formula & space group & case & functional & remark & result \\
\hline
Sr2AlSnP & P2_1/m & Sn-on-Al antisite (Sn_Al), in the growth that favours it most & ML-r2SCAN+rVV10 with HSE06 band edges & further charges may be stable & E$_{form}$ (E$_{F}$ at midgap) 0.76 eV \\
ZnP$_{2}$S$_{6}$ & No. 15 & Li dopant on a Zn site, growth conditions giving the lowest defect formation energy & ML-r2SCAN with HSE06 band edges & further charges may be stable & E$_{form}$ (E$_{F}$ at midgap) -0.08 eV \\
NbYSrBaO$_{6}$ & No. 216 & Nb-on-Ba antisite defect, growth conditions giving the lowest defect formation energy & ML-r2SCAN with HSE06 band edges & further charges may be stable & E$_{form}$ (E$_{F}$ at midgap) -0.85 eV \\
indium tin tantalum oxide (InSnTaO$_{6}$) & No. 150 & Sn-on-In antisite defect, growth conditions giving the lowest defect formation energy & ML-r2SCAN with HSE06 band edges & further charges may be stable & E$_{form}$ (E$_{F}$ at midgap) -1.21 eV \\
Li2PrGaS4 & I-42m & Pr on Li's site, in the growth that favours it most & ML-r2SCAN with HSE06 band edges & further charges may be stable & E$_{form}$ (E$_{F}$ at midgap) 1.26 eV \\
sodium mercury aluminum sulfide (NaHg$_{2}$AlS$_{4}$) & No. 7 & vacancy on the Al sublattice, growth conditions giving the lowest defect formation energy & ML-r2SCAN+rVV10 with HSE06 band edges & further charges may be stable & E$_{form}$ (E$_{F}$ at midgap) 1.85 eV \\
barium oxide (BaO) & No. 194 & H interstitial defect & an ML model of the study of a defect (r2SCAN, against HSE06's band edges) & further charges may be stable & ΔE$_{f}$ of the defect at midgap under optimal growth conditions for its formation 0.68 eV \\
indium gallium phosphide (InGaP$_{2}$) & No. 122 & P-on-Ga antisite defect, growth conditions giving the lowest defect formation energy & ML-r2SCAN with HSE06 band edges & further charges may be stable & E$_{form}$ (E$_{F}$ at midgap) 1.78 eV \\
K2AcF5 & Cmcm & S on F's site, in the growth that favours it most & ML-r2SCAN with HSE06 band edges & further charges may be stable & E$_{form}$ (E$_{F}$ at midgap) 1.98 eV \\
zirconium tin telluride (ZrSnTe$_{4}$) & No. 36 & vacancy on the Te sublattice, growth conditions giving the lowest defect formation energy & ML-r2SCAN+rVV10 with HSE06 band edges & further charges may be stable & E$_{form}$ (E$_{F}$ at midgap) 1.30 eV \\
calcium cadmium selenide (CaCdSe$_{2}$) & No. 166 & Ca self-interstitial, growth conditions giving the lowest defect formation energy & ML-r2SCAN with HSE06 band edges & further charges may be stable & E$_{form}$ (E$_{F}$ at midgap) 2.33 eV \\
gallium niobium oxide (GaNbO$_{4}$) & No. 12 & Ti dopant on a Ga site, growth conditions giving the lowest defect formation energy & ML-r2SCAN with HSE06 band edges & further charges may be stable & E$_{form}$ (E$_{F}$ at midgap) -0.94 eV \\
aluminum chromium selenide (AlCrSe$_{3}$) & No. 11 & vacancy on the Al sublattice, growth conditions giving the lowest defect formation energy & ML-r2SCAN+rVV10 with HSE06 band edges & further charges may be stable & E$_{form}$ (E$_{F}$ at midgap) 1.23 eV \\
strontium cobalt oxide (SrCo$_{2}$O$_{3}$) & No. 71 & Sr-on-Co antisite defect, growth conditions giving the lowest defect formation energy & ML-r2SCAN with HSE06 band edges & further charges may be stable & E$_{form}$ (E$_{F}$ at midgap) 2.58 eV \\
CdCu$_{2}$SiS$_{4}$ & No. 31 & Er dopant on a Cu site, growth conditions giving the lowest defect formation energy & ML-r2SCAN with HSE06 band edges & further charges may be stable & E$_{form}$ (E$_{F}$ at midgap) 2.96 eV \\
InAl$_{2}$Rb$_{6}$K$_{3}$Sb$_{6}$ & No. 2 & Sb self-interstitial & an ML model of the study of a defect (r2SCAN+rVV10, against HSE06's band edges) & further charges may be stable & ΔE$_{f}$ of the defect at midgap under optimal growth conditions for its formation 1.01 eV \\